Q: What does ML-r2SCAN+U give for Ag1 Al1 O6 Se2 in Pna21, orthorhombic?
A: The incompressibility is 71 GPa.

Q: What does ML-r2SCAN+rVV10 give for Ga–Al–W–Sn–O glass (20.1 at.% Ga, 7.5 at.% Al, 6.1 at.% W, 2.2 at.% Sn and 64.1 at.% O) (remark: a learned potential made the glass)?
A: The Young's modulus is 91 GPa.

Q: What does ML-r²SCAN give for ZnCN2 in R-3m?
A: The lattice contribution to the thermal conductivity at 300 K (directional average, single isotope per element, r2SCAN + BTE) is 5.0 W/m-K.

Task: estimate the ML-HSE result for Fr2TlEuBr6 in Fm-3m.
Answer: estimated energy band gap 0.85 eV